These calculated values have been blurred a little, so none is exact.

Based on approximate r2SCAN (VASP, relaxed), the shift in the Schottky barrier for electrons for substitutional P on Si site 8, coordinated by 4 Ti and 5 Si, on the film side of the interface between Si and amorphous Ti0.50Si0.50 (wide sample 4) is estimated at about 0.04 eV.
Here the shift in the Schottky barrier for electrons for S substituting for Ge in the amorphous Ti0.62(Si,Ge)0.38 contact film on Si0.5Ge0.5 (site 8, 9 Ti neighbors, sample 3) is given by approximate r2SCAN (VASP, relaxed, datasets: semicore) as 0.03 eV.
Note on the In-for-Si substitution in layer 4 of a-Ti0.50(Si,Ge)0.50/Si0.5Ge0.5 interface sample 17 (site 1, NN: 2 Ge + 2 Si): shift in the Schottky barrier for electrons with approximate HSE06 + SOC is 0.70 eV.
When the P-doped a-Ti0.50(Si,Ge)0.50/Si0.5Ge0.5 contact (sample 2, dopant on Ge site 4 in plane 3, next to 4 Si) is treated with approximate HSE06 + SOC, the shift in the Schottky barrier for electrons is -0.2 eV.
Checked the approximate HSE06 (Ansatz, unrelaxed) shift in the Schottky barrier for electrons for B_Si at the a-Ti0.50Si0.50/Si contact (plane 3, site 2, 4 Si neighbours, sample 22) and got 0.89 eV.
The approximate r2SCAN (VASP, unrelaxed, k points: 4) data give the shift in the Schottky barrier for electrons for an amorphous Ti0.50Si0.50 contact on Si (sample 6) with As in place of the Si atom at site 13 in the film (adjacent to 6 Ti and 2 Si) as 0.1 eV.
Based on approximate r2SCAN (VASP, relaxed), the shift in the Schottky barrier for electrons for Ga for Ge in plane 2 (site 4, with 1 Ti, 3 Ge and 1 Si as neighbours) at a contact of amorphous Ti0.33(Si,Ge)0.67 on Si0.5Ge0.5, sample 4 is estimated at 0.12 eV.
The approximate HSE06 (VASP, unrelaxed, spin: True) data give the shift in the Schottky barrier for electrons for Ga for Si in plane 2 (site 6, with 2 Ti and 4 Si as neighbours) at a contact of amorphous Ti0.50Si0.50 on Si, wide sample 3 as about 0.13 eV.
Here the shift in the Schottky barrier for electrons for an amorphous Ti0.50Si0.50 contact on Si (sample 8) with Sn in place of the Si atom at site 5 in the film (adjacent to 6 Ti and 2 Si) is given by approximate r2SCAN (VASP, relaxed, spin orbit: False) as -0.16 eV.
For Se_Si at the a-Ti0.33Si0.67/Si contact (plane 2, site 2, 4 Si neighbours, sample 1), we find the approximate r2SCAN (VASP, relaxed) shift in the Schottky barrier for electrons to be about -0.06 eV.
Q: What is the approximate HSE06 + SOC shift in the Schottky barrier for electrons for As_Si at the a-Ni0.50Si0.50/Si contact (plane 2, site 1, 4 Si neighbours, sample 3)? A: -0.83 eV.
[approximate HSE06 + SOC] The shift in the Schottky barrier for electrons for In for Si in plane 2 (site 4, with 2 Co and 3 Si as neighbours) at a contact of amorphous Co0.50Si0.50 on Si, sample 1 is about 0.0 eV.
This section concerns a substitutional phosphorus impurity at the amorphous-Ti0.50Si0.50-on-Si contact (sample 17, atomic plane 2, Si site 4, first shell of 3 Ti and 3 Si), whose shift in the Schottky barrier for electrons in approximate HSE06 + SOC is -0.1 eV.
Method: approximate HSE06 + SOC; property: shift in the Schottky barrier for electrons; structure: Sn_Si at the a-Mo0.33Si0.67/Si contact (plane 3, site 3, 4 Si neighbours, sample 2); value: 0.27 eV.
Q: What is the approximate r2SCAN (VASP, relaxed) shift in the Schottky barrier for electrons for Se for Si in plane 1 (site 3, with 3 Ti and 3 Si as neighbours) at a contact of amorphous Ti0.50Si0.50 on Si, sample 23? A: 0.2 eV.
The approximate r2SCAN (Ansatz, unrelaxed, k points: 4) shift in the Schottky barrier for electrons for aluminum replacing silicon at site 7, surrounded by 5 Ti, 2 Ge and 1 Si, in an amorphous Ti0.50(Si,Ge)0.50 film contacting Si0.5Ge0.5 (sample 3) is -0.1 eV.
